Compound & Space group & System & Theory & Remark & Result \\
\hline
Pd3Cu3In2 & Pmmm & - & ML-r2SCAN & - & elastic constant (C12) 123 GPa \\
tetragonal Zn$_{2}$OTe & I$\bar{4}$2d & N atom occupying an O lattice site (NO), growth conditions giving the lowest defect formation energy & ML-r2SCAN with HSE06 band edges & further charges may be stable & formation energy with Fermi level at valence band top (charge -1) 2.1 eV \\
tetragonal Al$_{2}$TeO$_{2}$ & I4$_{1}$md & - & ML-r2SCAN+rVV10 and r2SCAN & - & largest shear d 6 pC/N \\
orthorhombic ordered CsI$_{0.25}$Br$_{0.75}$ & Cmmm & - & ML-r2SCAN+rVV10 shifted to the HSE06 gap & - & refractive index at 589 nm 1.7 \\